Estimates, from a fitted model

Columns: ML-estimated energy gap [eV]; ML-estimated static dielectric constant ε_s; ML-estimated high-frequency dielectric constant; ML-estimated compression modulus [GPa]
Bi0.02P0.98Ga | 2.15, 12, 9.3, 90
Rb0.08Cs0.92O2 | 2.03, 6.4, 2.64, 18
BaH8Cl2O4 | 6.68, 7.4, 2.52, 22
KScSe2 | 2.43, 13, 5.7, 44
NbSF | 1.57, 13, 8.7, 78
Sr0.92Pb0.08TaO2N | 2.09, 90, 6.6, 180
TlGe0.14Sb0.86Se2 (Fm-3m) | 0.94, 75, 13.3, 27
Ba3Ag6H2S7 | 2.22, 14, 5.9, 41
KSr0.06Eu0.94GeS4 | 1.71, 10, 5.3, 28
Cr2Ge0.7Si0.3O4 | 2.64, 11, 4.78, 130
C4H3O2NiN2 | 3.02, 4.1, 3.03, 20
Cs2SnFeSe4 | 1.41, 9, 4.85, 18
Ag2NiGeS4 | 1.49, 11, 8.0, 57
Cd4GeS6Co0.001Rh0.004 | 2.51, 10, 5.6, 45
Cs2Sn0.95In0.14I5.86 | 1.18, 9, 4.84, 11
Sc0.91V0.09N0.87O0.11 | 1.40, 28, 7.6, 200